compound, space group, case, functional, VBM depth below vacuum [eV]
Bi4NbO8Br (311) surface, "Pbcn, #60", from the bulk band edges, ML-HSE06, 6.8
HgPdTeO6 (11-21) surface, "P-31c, #163", from the bulk band edges, ML-r²SCAN, 7.4
LiNO3 (0001) surface, "R-3c, #167", from the bulk band edges, ML-r²SCAN, 6.7
SrYScSe4, Pnnm, "(101) surface, from the bulk band edges", ML-HSE06, 5.9
C7H10N2O, Pca21, "(010) surface, from the bulk band edges", ML-HSE06, 5.7
BaLaCuSe2S (-112) surface, "P-1, #2", from the bulk band edges, ML-r²SCAN, 4.4
SrMn6Zn2As2PbO16 (100) surface, "P-1, #2", from the bulk band edges, ML-r²SCAN+U, 5.0
CaAg2V4O12 (110) surface, "P4/nbm, #125", from the bulk band edges, ML-r²SCAN, 6.4
In2NbO5 (100) surface, "C2/c, #15", from the bulk band edges, ML-HSE06, 5.5
NaIn3As2Se2 (100) surface, "P-4m2, #115", from the bulk band edges, ML-r²SCAN+rVV10, 5.2
K3NaTe2, Ibam, "(112) surface, from the bulk band edges", ML-r²SCAN+rVV10, 3.7
CdGa2GeAs4 (001) surface, "I-42m, #121", from the bulk band edges, ML-HSE06, 5.0
SbF2N3 (010) surface, "Cmcm, #63", from the bulk band edges, ML-r²SCAN+rVV10, 7.1
Ba2Cu2ZrS5 (10-1) surface, "C2/m, #12", from the bulk band edges, ML-HSE06, 4.9
CaSc2O4 (100) surface, "Fd-3m, #227", from the bulk band edges, ML-r²SCAN, 5.6
Sb2TeO2 (01-15) surface, "R-3m, #166", from the bulk band edges, ML-r²SCAN+rVV10, 4.4